Estimates for ideal, clean interfaces

With estimated r2SCAN+rVV10, we obtain for cubic NbO(100)/cubic Ca$_{3}$SnO(100) (remark: this method failed a lab check: work of separation) a W$_{sep}$ of 1.8 J m-2.

With estimated r2SCAN+rVV10, we obtain for full-Heusler Co$_{2}$FeAl(111)/B2 TbZn(110) a W$_{sep}$ of 3.7 J m-2.

Calculations on cubic CoO(100)/cubic BaSnO$_{3}$(100) with estimated r2SCAN+rVV10 yield a W$_{sep}$ of 2.6 J m-2.

With estimated r2SCAN+rVV10, we obtain for face-centered cubic Au(111)/hexagonal CaIn$_{2}$P$_{2}$(0001) (remark: this method failed a lab check: work of separation) a W$_{sep}$ of 2.3 J m-2.

With estimated r2SCAN+rVV10, we obtain for face-centered cubic Pd(111)/B3 BeTe(100) (remark: this method failed a lab check: work of separation) a W$_{sep}$ of 2.1 J m-2.

With estimated r2SCAN+rVV10, we obtain for trigonal SrZn$_{2}$As$_{2}$(0001)/orthorhombic Si$_{2}$N$_{2}$O(110) a W$_{sep}$ of 1.3 J m-2.

With estimated r2SCAN+rVV10, we obtain for the calcite-type MgCO$_{3}$(10$\bar{1}$4)–Ba(110) interface (remark: this method failed a lab check: a work of adhesion's change between two substrates) a W$_{sep}$ of 0.7 J m-2.

Calculations on D0a Cu$_{3}$Al(100)/hexagonal FeSn(0001) with estimated r2SCAN+rVV10 yield a W$_{sep}$ of 3.4 J m-2.

Calculations on rutile-type RuO$_{2}$(100)/trigonal HfS$_{2}$(0001) with estimated r2SCAN+rVV10 (remark: this method failed a lab check: work of separation) yield a W$_{sep}$ of 0.3 J m-2.

With estimated r2SCAN+rVV10, we obtain for Im-3m Cr(111) on Fm-3m ZrO2(111) (remark: this method failed a lab check: work of separation) a W$_{sep}$ of 1.6 J m-2.

Calculations on hexagonal Zr$_{5}$Al$_{3}$C(10$\bar{1}$0)/orthorhombic PtSi(101) with estimated r2SCAN+rVV10 yield a W$_{sep}$ of 3.5 J m-2.

With estimated r2SCAN+rVV10, we obtain for B2 ThTe(110)/zinc-blende AgI(100) (remark: this method failed a lab check: work of separation) a W$_{sep}$ of 0.8 J m-2.

Calculations on hexagonal LaZn$_{5}$(10$\bar{1}$0)/m-LaVO$_{4}$(010) with estimated r2SCAN+rVV10 (remark: this method failed a lab check: work of separation) yield a W$_{sep}$ of 1.4 J m-2.

Calculations on trigonal Se(10$\bar{1}$0)/orthorhombic LaBO$_{3}$(100) with estimated r2SCAN+rVV10 yield a W$_{sep}$ of 0.5 J m-2.

With estimated r2SCAN+rVV10, we obtain for the thortveitite-type Y$_{2}$Si$_{2}$O$_{7}$(110)–Nb(110) interface (remark: this method failed a lab check: a work of adhesion's change between two substrates) a W$_{sep}$ of 1.6 J m-2.

Calculations on Imm2 Cu2SnTe3(010) on P6222 CrSi2(10-10) with estimated r2SCAN+rVV10 (remark: this method failed a lab check: work of separation) yield a W$_{sep}$ of 1.8 J m-2.

Calculations on monoclinic Ni$_{3}$Sn$_{4}$(001)/tetragonal V$_{8}$N(100) with estimated r2SCAN+rVV10 yield a W$_{sep}$ of 3.9 J m-2.

With estimated r2SCAN+rVV10, we obtain for C49 HfGe$_{2}$(010)/cubic LuRh$_{2}$(111) a W$_{sep}$ of 3.8 J m-2.

Calculations on R-3m Bi(0001) on Cmce P(010) with estimated r2SCAN+rVV10 (remark: this method failed a lab check: work of separation) yield a W$_{sep}$ of 0.3 J m-2.

Calculations on P42/mnm MoO2(001) on Fm-3m Al(111) with estimated r2SCAN+rVV10 yield a W$_{sep}$ of 2.1 J m-2.

Calculations on Fm-3m AcH2(111) on Cmcm TiSi2(010) with estimated r2SCAN+rVV10 yield a W$_{sep}$ of 2.1 J m-2.

With estimated r2SCAN+rVV10, we obtain for body-centered cubic V(110)/monoclinic Co$_{2}$Al$_{9}$(011) a W$_{sep}$ of 4 J m-2.

With estimated r2SCAN+rVV10, we obtain for tetragonal SrGa$_{4}$(112)/orthorhombic AuSn$_{4}$(001) a W$_{sep}$ of 1.1 J m-2.

With estimated r2SCAN+rVV10, we obtain for Pnma Ca2SiO4(010) on Cmcm NaAlF4(010) a W$_{sep}$ of 0.7 J m-2.